Estimates from a network trained on simulations for possibly hypothetical materials (not simulated directly).

crystal  symmetry  functional  effective mass of electrons [m0]
Rb2ScRhO4  P-3m1  ML-r2SCAN  1.7
AlBiRh5AuS10  F-43m  ML-r2SCAN  0.6
triclinic C18H18CuN8O16  P-1, triclinic  ML-r²SCAN+rVV10  20
monoclinic ordered HgI1.5Cl0.5  Cm, monoclinic  ML-r²SCAN+rVV10  0.5
triclinic SrCa7In4P4N16  P1, triclinic  ML-r²SCAN+rVV10  0.4
monoclinic C16H10Cl2As2O4  P2_1/c, monoclinic  ML-r²SCAN+rVV10  5
triclinic C2H20CdN6O12Te2  P-1, triclinic  ML-r²SCAN+rVV10  1.8
tetragonal Mg30CoCrO32  P4/mmm, tetragonal  ML-r²SCAN+U  24
orthorhombic Ag3TaTe2Se2  Cmm2, orthorhombic  ML-r²SCAN+rVV10  1.1
orthorhombic Ba2FeCrO5  Pmc2_1, orthorhombic  ML-r²SCAN+U  9
monoclinic Li2WO4·H2O  P2_1, monoclinic  ML-r2SCAN  6
orthorhombic Pb3CrO6  Cmc2_1, orthorhombic  ML-r2SCAN  3
BaInGaSiSe6  P1  ML-r2SCAN  0.7
tetragonal Li2MnAgHI4  P4mm, tetragonal  ML-r²SCAN+rVV10  1.1
orthorhombic LiYTi2O6  Pmc2_1, orthorhombic  ML-r2SCAN  3
triclinic C15H15F3N2O2Te  P-1, triclinic  ML-r²SCAN+rVV10  6
RbCuMnSe2  I-4m2  ML-r2SCAN  0.3
orthorhombic FrRb6NdMgPo6  Pnma, orthorhombic  ML-r²SCAN+rVV10  0.3
cubic SrY2BeO5  Fd-3m, cubic  ML-r2SCAN  0.7
triclinic H20Se18O  P-1, triclinic  ML-r²SCAN+rVV10  1.3
La2WO5(O2)  Pbca  ML-r²SCAN+rVV10  4
K2CaZrTe4  P2/m  ML-r²SCAN+rVV10  0.5
monoclinic NaPuO2  P2_1/c, monoclinic  ML-r2SCAN  4
monoclinic KRbAgF6  C2, monoclinic  ML-r2SCAN  23